# ML estimates for real and hypothetical materials

a-Sn$_9$As$_{29}$Te$_{62}$ (at.%) was studied in ML-r2SCAN+rVV10 (remark: a learned potential made the glass), where its Young's modulus E equals 21 GPa.
a-Mo$_{52}$Si$_{27}$P$_{21}$ (at.%) was studied in ML-r²SCAN (remark: a learned potential made the glass; the modulus is about 15% above a fully relaxed glass's), where its Young's modulus E equals 194 GPa.
Within ML-r2SCAN+rVV10, a-C$_{57}$H$_{43}$ (ρ = 1.680 g/cm³) (remark: a learned potential made the glass) is found to have a Young's modulus E of 87 GPa.
Within ML-r2SCAN+rVV10, a-B$_2$O$_3$–In$_2$O$_3$–SnO$_2$ (32.3 mol% B$_2$O$_3$, 29 mol% In$_2$O$_3$, 38.7 mol% SnO$_2$) (remark: a learned potential made the glass) is found to have a Young's modulus E of 95 GPa.
a-SiO$_2$–La$_2$O$_3$–BaO–K$_2$O (69 mol% SiO$_2$, 8.6 mol% La$_2$O$_3$, 16.1 mol% BaO, 6.3 mol% K$_2$O) was studied in ML-r2SCAN+rVV10 (remark: a learned potential made the glass), where its Young's modulus E equals 57 GPa.
amorphous Sn70H23O7 at 2.001 g/cm³ was studied in ML-r2SCAN+rVV10 (remark: a learned potential made the glass), where its Young's modulus E equals 48 GPa.
Within ML-r2SCAN+rVV10, a-In$_2$O$_3$–ZnO–HfO$_2$–SnO$_2$ (32.5 mol% In$_2$O$_3$, 53 mol% ZnO, 9.3 mol% HfO$_2$, 5.3 mol% SnO$_2$) (remark: a learned potential made the glass) is found to have a Young's modulus E of 107 GPa.
a-Ca$_{0.41}$Al$_{0.36}$Si$_{0.23}$O$_{0.37}$N$_{0.69}$ was studied in ML-r2SCAN+rVV10 (remark: a learned potential made the glass), where its Young's modulus E equals 130 GPa.
a-Y$_2$O$_3$-Al$_2$O$_3$ (molar ratio 73:27) was studied in ML-r2SCAN+rVV10 (remark: a learned potential made the glass), where its Young's modulus E equals 116 GPa.
Within ML-r2SCAN+rVV10, a-Y$_2$O$_3$-La$_2$O$_3$-Ga$_2$O$_3$ (molar ratio 38:34:28) (remark: a learned potential made the glass) is found to have a Young's modulus E of 94 GPa.
amorphous La35Hf32Zr33 oxynitride with 43% N was studied in ML-r2SCAN+rVV10 (remark: a learned potential made the glass), where its Young's modulus E equals 113 GPa.
Within ML-r2SCAN+rVV10, a-Si$_{75}$C$_{16}$O$_9$ (at.%, ρ = 2.358 g/cm³) (remark: a learned potential made the glass) is found to have a Young's modulus E of 129 GPa.
a-Cr$_{13}$Hf$_{11}$Si$_{44}$B$_{32}$ (at.%) was studied in ML-r²SCAN (remark: a learned potential made the glass; the modulus is about 15% above a fully relaxed glass's), where its Young's modulus E equals 153 GPa.
a-B$_2$O$_3$–SnO$_2$–Al$_2$O$_3$ (66.4 mol% B$_2$O$_3$, 23 mol% SnO$_2$, 10.6 mol% Al$_2$O$_3$) was studied in ML-r2SCAN+rVV10 (remark: a learned potential made the glass), where its Young's modulus E equals 45 GPa.
amorphous Al77Co15Si8 oxide was studied in ML-r2SCAN+rVV10 (remark: a learned potential made the glass), where its Young's modulus E equals 147 GPa.
Within ML-r2SCAN+rVV10, a-BaO–TiO$_2$–Nb$_2$O$_5$ (49.7 mol% BaO, 34.7 mol% TiO$_2$, 15.6 mol% Nb$_2$O$_5$) (remark: a learned potential made the glass) is found to have a Young's modulus E of 57 GPa.
a-PbO–ZrO$_2$–HfO$_2$ (42 mol% PbO, 39 mol% ZrO$_2$, 19 mol% HfO$_2$) was studied in ML-r2SCAN+rVV10 (remark: a learned potential made the glass), where its Young's modulus E equals 68 GPa.
Within ML-r2SCAN+rVV10, amorphous Ta49Lu40Al11 oxide (remark: a learned potential made the glass) is found to have a Young's modulus E of 107 GPa.
Within ML-r2SCAN+rVV10, amorphous Ge33S52Te15 (remark: a learned potential made the glass) is found to have a Young's modulus E of 18 GPa.
Within ML-r2SCAN+rVV10, non-crystalline silicon yttrium oxynitride (Si0.81Y0.19O1.482N0.282) (remark: a learned potential made the glass) is found to have a Young's modulus E of 94 GPa.
Within ML-r2SCAN+rVV10, amorphous Te86Al14 oxide (remark: a learned potential made the glass) is found to have a Young's modulus E of 48 GPa.
Within ML-r2SCAN+rVV10, a-ZrO$_2$–K$_2$O–Nb$_2$O$_5$ (63.9 mol% ZrO$_2$, 28.6 mol% K$_2$O, 7.5 mol% Nb$_2$O$_5$) (remark: a learned potential made the glass) is found to have a Young's modulus E of 60 GPa.
Within ML-r2SCAN+rVV10, amorphous Hf68Ti18B14 oxide (remark: a learned potential made the glass) is found to have a Young's modulus E of 134 GPa.
a-Hf$_{13}$Si$_{16}$Te$_{55}$Se$_{16}$ (at.%) was studied in ML-r2SCAN+rVV10 (remark: a learned potential made the glass), where its Young's modulus E equals 20 GPa.